Properties predicted by machine learning:

Compound; Symmetry; System; Theory; Result
(100)-oriented HfTi9In2 surface; Amm2, no. 38; -; an ML model of the study of adsorption in HSE06+D4 (starting from r²SCAN's structures); ΔE_H* (HSE06+D4) -1.47 eV
(001)-oriented Ru5Rh3 surface; Pmm2, no. 25; -; ML-RPBE; CO adsorption energy using the revised PBE functional of Hammer, Hansen and Nørskov -1.67 eV
(100)-oriented LiTaSe5 surface; P21/m, no. 11; -; ML-RPBE; RPBE-calculated carbon adsorption energy ΔE_C* 4.45 eV
Ni2O3 (nickelic oxide); R-3c, no. 167; (01-12) surface; ML-RPBE; RPBE-calculated nitrogen adsorption energy ΔE_N* 2.07 eV
(110)-oriented Mg5CuZn surface; P4/mmm, no. 123; -; ML-BEEF-vdW, on RPBE's structures; adsorption energy ΔE_N calculated with the BEEF-vdW functional -0.47 eV
SrScAu5; I-4m2; (110) surface; ML-r²SCAN; r²SCAN adsorption energy of CH3 0.56 eV
(10-11)-oriented PbCo6S8 surface; R-3, no. 148; -; ML-r²SCAN; E_ad of H using r²SCAN -0.05 eV
(331)-oriented Cr23C6-type Co23B6 surface; -; -; ML-r²SCAN; E_ad of O using r²SCAN -0.97 eV
(110)-oriented ZrTi2AgC surface; P4/mmm, no. 123; -; ML-RPBE; RPBE-calculated oxygen adsorption energy ΔE_O* -2.83 eV
(010)-oriented Ir2Te3O12 surface; Cmm2, no. 35; -; ML-r²SCAN; r²SCAN adsorption energy of NH3 -2.04 eV
(10-10)-oriented Y2Rh12As7 surface; P-6, no. 174; -; an ML model of the study of adsorption in HSE06+D4 (starting from r²SCAN's structures); energy of adsorption of CO from the D4-corrected HSE06 hybrid functional -2.37 eV
(111)-oriented Er2RhSi3 surface; Fmmm, no. 69; -; ML-r²SCAN; r²SCAN adsorption energy of OOH 1.95 eV
(103)-oriented Ti9Ge5Si2 surface; I-42m, no. 121; -; ML-r²SCAN; r²SCAN adsorption energy of CH3 -0.53 eV
(021)-oriented ErPdSi surface; Pmmn, no. 59; -; ML-RPBE; CO adsorption energy using the revised PBE functional of Hammer, Hansen and Nørskov -1.07 eV
(013)-oriented YCu2CaSe4 surface; P2/m, no. 10; -; ML-r²SCAN; r²SCAN adsorption energy of H2O -0.82 eV
Ba2PtSn; P21/m; (10-2) surface; an ML model of the study of adsorption in HSE06+D4 (starting from r²SCAN's structures); ΔE_H* (HSE06+D4) -0.72 eV
(0001)-oriented Ba2Rh3Si surface; P63/mmc, no. 194; -; ML-RPBE; RPBE-calculated nitrogen adsorption energy ΔE_N* -0.44 eV
(011)-oriented SrLa2Mg surface; Immm, no. 71; -; ML-r²SCAN; E_ad of S using r²SCAN -3.69 eV
(0001)-oriented P2Cu7 surface; R-3m, no. 166; -; ML-r²SCAN; r²SCAN adsorption energy of NH3 -0.80 eV
(101)-oriented La4Ga4CoH6Pt5 surface; C2/m, no. 12; -; ML-RPBE; CO adsorption energy using the revised PBE functional of Hammer, Hansen and Nørskov -1.13 eV
(0001)-oriented Si3Ni surface; P63/mmc, no. 194; -; ML-r²SCAN; E_ad of H using r²SCAN -0.47 eV
Zr4AgHg3; I4/mmm; (114) surface; ML-r²SCAN; r²SCAN adsorption energy of NH3 -1.23 eV
(10-10)-oriented Ni3Ge surface; P63/mmc, no. 194; -; ML-r²SCAN; E_ad of O using r²SCAN 0.51 eV
(001)-oriented La4AsSe2S surface; P2/m, no. 10; -; ML-RPBE; RPBE-calculated nitrogen adsorption energy ΔE_N* -0.33 eV
(10-11)-oriented CaAl2Si2 surface; P-3m1, no. 164; -; ML-r²SCAN; r²SCAN adsorption energy of OOH 2.44 eV
(11-1)-oriented Mg4TaN4 surface; C2, no. 5; -; ML-r²SCAN; r²SCAN adsorption energy of H2O -1.22 eV
(111)-oriented FeNi7 surface; Fm-3m, no. 225; -; an ML model of the study of adsorption in HSE06+D4 (starting from r²SCAN+rVV10's structures); ΔE_S* (HSE06+D4) -2.13 eV
(121)-oriented Sr2ThS4 surface; Pbam, no. 55; -; ML-r²SCAN; r²SCAN adsorption energy of OOH 3.23 eV
(010)-oriented Ti2N2In surface; Cmmm, no. 65; -; ML-BEEF-vdW, on RPBE's structures; CO adsorption energy (BEEF-vdW) -0.44 eV
(211)-oriented IrBi4 surface; I41/a, no. 88; -; ML-RPBE; OH adsorption energy using the revised PBE functional of Hammer, Hansen and Nørskov 0.28 eV
(001)-oriented KZn4As2Sb surface; P4/mmm, no. 123; -; ML-RPBE; RPBE-calculated hydrogen adsorption energy ΔE_H* 0.97 eV
(061)-oriented RhPd5Zn6 surface; Cmmm, no. 65; -; an ML model of the study of adsorption in HSE06+D4 (starting from r²SCAN's structures); ΔE_H* (HSE06+D4) -0.57 eV